Learned estimates of DFT results for known or invented materials (not calculations):

orthorhombic BiPSe3 (space group Pnma), Se self-interstitial, in the growth that favours it most / ML-r²SCAN+rVV10 with HSE06 band edges (remark: further charges may be stable) / defect formation energy at mid-gap: 1.05 eV
tetragonal ordered Mg0.5Cd0.5Te (space group P-4m2), Te-on-Cd antisite, in the growth that favours it most / ML-r²SCAN+rVV10 with HSE06 band edges (remark: further charges may be stable) / defect formation energy at mid-gap: 1.62 eV